Calculated results with some random noise added

Task: estimate the approximate HSE06 hybrid DFT result for an antimony substitutional next to a silicon self-interstitial in diamond cubic Si (No. 227) (remark: the host may rearrange around Sb_Si–Si_i(-1)).
Answer: (-/0) acceptor level above the valence band 1.04 eV

Q: What does approximate HSE06 hybrid DFT give for a hydrogen interstitial defect in zinc-blende InP (No. 216)?
A: The (-/+) transition level above the valence band is 1.46 eV.

Q: What does approximate HSE06 hybrid DFT give for a carbon dopant on an arsenic site next to the gallium vacancy in cubic GaAs (remark: C_As–v_Ga can rearrange into a lower defect)?
A: The (2-/-) double acceptor level above the valence band is 0.54 eV.

Task: estimate the approximate HSE06 hybrid DFT result for Hf on In's site next to a vacancy of In in bixbyite In2O3 (Ia-3) (remark: Hf_In–v_In(+2) can rearrange into a lower defect; the host may rearrange around Hf_In–v_In(+2); the host may rearrange around Hf_In–v_In(+1)).
Answer: (+/2+) double donor level above the valence band 0.61 eV

Q: What does approximate HSE06 hybrid DFT give for interstitial O next to interstitial O in monoclinic ZrO2 (P21/c) (remark: O_i–O_i(0) is lower with its parts further apart)?
A: The (2-/0) transition level above the valence band is 2.35 eV.

Q: What does approximate HSE06 hybrid DFT give for Al on Si's site next to Mg on Si's site in 4H-SiC (P63mc)?
A: The (-/0) acceptor level above the valence band is 0.7 eV.

Task: estimate the approximate HSE06 hybrid DFT result for a carbon dopant on a boron site next to a hydrogen interstitial defect in zinc-blende BN.
Answer: (2-/0) transition level above the valence band 4.97 eV

Task: estimate the approximate HSE06 hybrid DFT result for a lithium dopant on a zinc site next to the gallium vacancy in InGaZnO4 (No. 10) (atomically ordered alloy) (remark: Li_Zn–v_Ga(0) can rearrange into a lower defect; the host may rearrange around Li_Zn–v_Ga(-1); Li_Zn–v_Ga can rearrange into a lower defect).
Answer: (-/0) acceptor level above the valence band 2.18 eV

Task: estimate the approximate HSE06 hybrid DFT result for F on O's site next to a vacancy of O in rutile GeO2 (P42/mnm) (remark: at or just beyond a band edge in HSE06).
Answer: (-/0) acceptor level above the valence band 3.92 eV

Q: What does approximate HSE06 hybrid DFT give for an arsenic dopant on a nitrogen site next to a nitrogen self-interstitial in wurtzite GaN?
A: The (0/+) donor level above the valence band is 1.86 eV.

Q: What does approximate HSE06 hybrid DFT give for a nitrogen dopant on a selenium site next to a nitrogen dopant on a selenium site in 2H-WSe2 (No. 194) (remark: N_Se–N_Se(-1) has its parts in two layers)?
A: The (-/0) acceptor level above the valence band is 0.43 eV.

Q: What does approximate HSE06 hybrid DFT give for a calcium dopant on an aluminum site next to a chlorine dopant on an oxygen site in corundum (Al2O3)?
A: The (+/2+) double donor level above the valence band is 0.01 eV.

Task: estimate the approximate HSE06 hybrid DFT result for an indium dopant on a hafnium site next to a magnesium dopant on a hafnium site in monoclinic HfO2 (No. 14) (remark: the host may rearrange around In_Hf–Mg_Hf(+2); the host may rearrange around In_Hf–Mg_Hf(+1)).
Answer: (+/2+) double donor level above the valence band 0.22 eV

Task: estimate the approximate HSE06 hybrid DFT result for F on O's site next to F on O's site in wurtzite BeO (P63mc).
Answer: (0/2+) transition level above the valence band 6.86 eV